Estimates for ideal, clean interfaces

[surrogate r2SCAN+rVV10] hexagonal Y5Ge3(0001)/cubic GaSb(111)B stack (remark: this method failed a lab check: work of separation): work of separation = 2.13 J m⁻²